{"formula": "Au₂Cu₅Sc", "sg": "P4/mmm, No. 123", "xc": "ML-r2SCAN", "density of states at the Fermi energy [per eV per atom]": 0.348}
{"formula": "SnCuSc₄N₂", "sg": "P6̄m2, No. 187", "xc": "ML-r2SCAN", "density of states at the Fermi energy [per eV per atom]": 0.471}
{"formula": "Dy8Al7Ge", "sg": "I4/m", "xc": "ML-r2SCAN", "density of states at the Fermi energy [per eV per atom]": 0.494}
{"formula": "ordered BaAl₀.₅Ga₀.₅", "sg": "P2₁/m, No. 11", "xc": "ML-r2SCAN", "density of states at the Fermi energy [per eV per atom]": 0.546}
{"formula": "VLu₂B₆", "sg": "P6/mmm, No. 191", "xc": "ML-r2SCAN", "density of states at the Fermi energy [per eV per atom]": 0.200}
{"formula": "Co₂Fe₃Ge", "sg": "C2/m, No. 12", "xc": "ML-r2SCAN", "density of states at the Fermi energy [per eV per atom]": 0.453}
{"formula": "Pd₃MnLa₂Sb₄", "sg": "P4̄m2, No. 115", "xc": "ML-r2SCAN", "density of states at the Fermi energy [per eV per atom]": 0.312}
{"formula": "Ce2Ti2Sn2AsP", "sg": "P4/mmm", "xc": "ML-r2SCAN", "density of states at the Fermi energy [per eV per atom]": 0.73}